At the ML-r²SCAN level, the Ru_Si–Si_Ru double antisite in Sc3Ru2Si3 (space group Cmcm, orthorhombic) (charge: 0) shows a formation energy of a close antisite pair of 2.1 eV.
At the ML model of the study of a defect (r2SCAN, against HSE06's band edges) level, the point defect Bi_Mo in ordered W0.5Mo0.5O3 (space group Amm2, orthorhombic) (remark: further charges may be stable) shows a formation energy of the defect with the Fermi level at mid-gap, under growth conditions that favour it of 4.1 eV.